Ba2V2CuAs2O10 [P-1], (10-1) surface, from the bulk band edges; ML-r²SCAN; electron affinity 3.3 eV
LiI(0001) surface [P-3m1], from the bulk band edges; ML-HSE; electron affinity 1.6 eV
Li3NpO2Cl4(10-1) surface [C2/c], from the bulk band edges; ML-r2SCAN+rVV10; electron affinity 4.7 eV
BaDyCuS3(011) surface [Cmcm], from the bulk band edges; ML-HSE (remark: 4f levels left out); electron affinity 3.8 eV
Na2CaF4 [I4/mmm], (001) surface, from the bulk band edges; ML-HSE; electron affinity 0.1 eV
Ca2NiMoO6(110) surface [Fm-3m], from the bulk band edges; ML-HSE; electron affinity 3.9 eV
Fr2AmTl6H3F17(001) surface [I4/mmm], from the bulk band edges; ML-r²SCAN; electron affinity 3.9 eV
BaCd(CO3)2(3-1-24) surface [R-3], from the bulk band edges; ML-r²SCAN; electron affinity 2.3 eV
Ba2CaC6O6N6(10-14) surface [R-3], from the bulk band edges; ML-HSE; electron affinity 1.0 eV
Zn4Pb3SnSe8 [P1], (001) surface, from the bulk band edges; ML-HSE; electron affinity 3.6 eV
NaZn2AmO4(101) surface [I-42m], from the bulk band edges; ML-HSE; electron affinity 2.6 eV
BaMg2Ge3O9(010) surface [P-1], from the bulk band edges; ML-HSE; electron affinity 2.7 eV